Machine-learning estimates, not calculations

wurtzite aluminium nitride (space group P6₃mc), tellurium substitutional on nitrogen next to an aluminum monovacancy (TeN–VAl) | ML-predicted HSE06 hybrid DFT (remark: shallow levels aren't counted) | (0/+) thermodynamic transition level above the valence band edge 2.12 eV
theta-aluminium oxide, magnesium substitutional on aluminum next to a rhenium substitutional on aluminum (MgAl–ReAl) | ML-HSE06 hybrid DFT | pair binding energy (positive if bound) for Fermi level at the valence band maximum 0.32 eV
ferroelectric orthorhombic hafnium dioxide, hafnium-on-oxygen antisite defect next to the copper interstitial (Hf_O–Cuᵢ) | ML-estimated HSE06 hybrid DFT | pair binding energy (positive if bound) for Hf_O⁰ + Cuᵢ⁺ ⇌ (Hf_O-Cuᵢ)⁺ 1.03 eV
Cu2O (space group Pn-3m), N on O's site next to interstitial vanadium (V, which isn't a vacancy) | ML-predicted HSE06 hybrid DFT | pair binding energy (positive if bound) for Fermi level at the valence band maximum 1.04 eV
4H-SiC (space group P63mc), Co on C's site next to Co on Si's site | ML-predicted HSE06 hybrid DFT | pair binding energy (positive if bound) for Co_C⁰ + Co_Si⁻ ⇌ (Co_C-Co_Si)⁻ 1.85 eV
diamond cubic elemental silicon (space group Fd-3m), substitutional silver atom next to a substitutional sulfur atom (AgSi–SSi) | ML-predicted HSE06 hybrid DFT | pair binding energy (positive if bound) for Ag_Si⁰ + S_Si⁺ ⇌ (Ag_Si-S_Si)⁺ 1.94 eV
zinc-blende SiGe (space group F-43m), Cr on Si's site next to O on Ge's site, an ordered alloy | ML-predicted HSE06 hybrid DFT (remark: shallow levels aren't counted) | (2-/-) thermodynamic transition level above the valence band edge 0.98 eV
wurtzite gallium(III) nitride, migration of the tungsten interstitial, q=0 | surrogate r2SCAN meta-GGA | migration barrier 2.19 eV
α-quartz SiO2 (space group P3221), N on O's site next to interstitial O | ML-estimated HSE06 hybrid DFT (remark: shallow levels aren't counted) | (0/+) thermodynamic transition level above the valence band edge 1.83 eV
monoclinic zirconium oxide, phosphorus substitutional on oxygen next to a tungsten substitutional on zirconium (PO–WZr) | estimated HSE06 hybrid DFT (remark: shallow levels aren't counted) | (2-/-) thermodynamic transition level above the valence band edge 4.9 eV
zinc-blende boron nitride, migration of the copper interstitial, q=0 | surrogate HSE06 hybrid DFT | migration barrier 0.57 eV
carbon (C) (space group Fd-3m), substitutional magnesium atom next to the manganese interstitial (Mg_C–Mnᵢ) | ML-predicted HSE06 hybrid DFT (remark: shallow levels aren't counted) | (0/+) thermodynamic transition level above the valence band edge 2.31 eV
tungstenite (tungsten disulphide) (space group P6₃/mmc), beryllium substitutional on tungsten next to a titanium substitutional on tungsten (BeW–TiW) | ML-predicted HSE06 hybrid DFT | pair binding energy (positive if bound) for Be_W⁰ + Ti_W⁻ ⇌ (Be_W-Ti_W)⁻ 0.69 eV
bixbyite indium sesquioxide (space group Ia-3), phosphorus substitutional on indium next to a tin substitutional on indium (PIn–SnIn) | ML-estimated HSE06 hybrid DFT (remark: shallow levels aren't counted) | (+/3+) thermodynamic transition level above the valence band edge 2.24 eV
B1 magnesia, arsenic substitutional on magnesium next to a nitrogen substitutional on oxygen (AsMg–NO) | surrogate HSE06 hybrid DFT | pair binding energy (positive if bound) for As_Mg³⁺ + N_O⁰ ⇌ (As_Mg-N_O)³⁺ 0.92 eV
cassiterite (stannic oxide), germanium substitutional on tin next to the hydrogen interstitial (Ge_Sn–Hᵢ) | surrogate HSE06 hybrid DFT | pair binding energy (positive if bound) for neutral defects 0.21 eV
monoclinic gallia, strontium substitutional on gallium next to a strontium substitutional on gallium (SrGa–SrGa) | ML-predicted HSE06 hybrid DFT (remark: shallow levels aren't counted) | (2-/-) thermodynamic transition level above the valence band edge 1.47 eV
zirconium orthosilicate (ZrSiO₄) (space group I4₁/amd), boron substitutional on silicon next to a manganese substitutional on silicon (BSi–MnSi) | surrogate HSE06 hybrid DFT (remark: shallow levels aren't counted) | (3-/2-) thermodynamic transition level above the valence band edge 4.4 eV
molybdenite (molybdenum(IV) sulfide) (space group P6₃/mmc), chlorine substitutional on sulfur next to the nickel interstitial (Cl_S–Niᵢ) | ML-HSE06 hybrid DFT (remark: shallow levels aren't counted) | (+/2+) thermodynamic transition level above the valence band edge 0.2 eV
zinc-blende gallium(III) arsenide (space group F-43m), fluorine substitutional on arsenic next to a silicon substitutional on gallium (FAs–SiGa) | ML-predicted HSE06 hybrid DFT (remark: shallow levels aren't counted) | (-/+) thermodynamic transition level above the valence band edge 0.96 eV
GeO2 (space group P42/mnm), vanadium migration by the interstitial mechanism, rutile, charge +3 | surrogate r2SCAN meta-GGA | migration barrier 0.97 eV
zinc-blende ZnSe, copper substitutional on zinc next to the manganese interstitial (Cu_Zn–Mnᵢ) | estimated HSE06 hybrid DFT | pair binding energy (positive if bound) for Cu_Zn⁻ + Mnᵢ⁺ ⇌ (Cu_Zn-Mnᵢ)⁰ 0.87 eV
antiferrodistortive strontium titanium oxide, lithium substitutional on titanium next to a rhenium substitutional on strontium (LiTi–ReSr) | ML-HSE06 hybrid DFT | pair binding energy (positive if bound) for Li_Ti³⁻ + Re_Sr⁰ ⇌ (Li_Ti-Re_Sr)³⁻ 0.13 eV
zinc-blende ZnS, diffusion of zinc-site zirconium via zinc vacancies, q=0 | surrogate r2SCAN meta-GGA | migration barrier 1.65 eV
hexagonal lanthanum(III) oxide (space group P-3m1), fluorine substitutional on oxygen next to a molybdenum substitutional on lanthanum (FO–MoLa) | ML-predicted HSE06 hybrid DFT (remark: shallow levels aren't counted) | (3-/2-) thermodynamic transition level above the valence band edge 5.04 eV
fcc iridium, diffusion of iridium-site fluorine via iridium vacancies | ML-r2SCAN meta-GGA | migration barrier 1.45 eV